Estimates for ideal, clean interfaces

{"formula": "rhombohedral NaHoS₂(0001) on top of fluorite ThO₂(110)", "xc": "surrogate r²SCAN+rVV10", "work of separation W_sep [J m-2]": 0.8}